Estimates for ideal, clean interfaces

ML-predicted r2SCAN+rVV10 predicts that Fm-3m NbC(100) on Pm-3m MgAg(110) has a W_sep of 1.83 J/m². ML-predicted r2SCAN+rVV10 predicts that Ag(110) with a Zr5Al3C(10-10) overlayer has a W_sep of 2.46 J/m². ML-predicted r2SCAN+rVV10 predicts that Cr(110) with a LaGa2(10-12) overlayer has a W_sep of 2.82 J/m². ML-predicted r2SCAN+rVV10 gives 4H SiC(10-10) with a HfRu(100) overlayer (remark: this method failed a lab check: work of separation) a W_sep of 4.63 J/m². ML-predicted r2SCAN+rVV10 gives Fd-3m Ti2C(110) on P6/mmm AlB2(10-11) a W_sep of 4.49 J/m². ML-predicted r2SCAN+rVV10 predicts that ScAl3(100) with an Er(10-10) overlayer has a W_sep of 2.63 J/m². ML-predicted r2SCAN+rVV10 gives Nb2C(011) with a PdGe(011) overlayer a W_sep of 2.65 J/m². ML-predicted r2SCAN+rVV10 gives Pm-3m TmMg(100) on Fm-3m LiCl(100) (remark: this method failed a lab check: work of separation) a W_sep of 0.67 J/m². ML-predicted r2SCAN+rVV10 gives HfB2(10-11) with an AlB2-type YSi2(10-10) overlayer a W_sep of 2.77 J/m². ML-predicted r2SCAN+rVV10 predicts that CaMg2As2(10-11) with an YbPd(111) overlayer (remark: this method failed a lab check: work of separation) has a W_sep of 1.51 J/m². ML-predicted r2SCAN+rVV10 predicts that ErSb(100) with a 1T'-MoTe2(001) overlayer has a W_sep of 0.48 J/m². ML-predicted r2SCAN+rVV10 predicts that a Ce(111) coating on Y2Si2O7(110) (remark: this method failed a lab check: a work of adhesion's change between two substrates) has a W_sep of 1.33 J/m². ML-predicted r2SCAN+rVV10 predicts that monoclinic MoO2(010) with an InBi(102) overlayer has a W_sep of 0.61 J/m². ML-predicted r2SCAN+rVV10 gives NbB2(10-11) with a TiSe2(0001) overlayer a W_sep of 0.69 J/m². ML-predicted r2SCAN+rVV10 gives P-62m TaN(10-11) on P63/mmc Mo2GaC(10-12) a W_sep of 3.1 J/m². ML-predicted r2SCAN+rVV10 gives P63/mmc TaS2(0001) on P63/mmc CuAlO2(11-20) (remark: this method failed a lab check: work of separation) a W_sep of 0.66 J/m².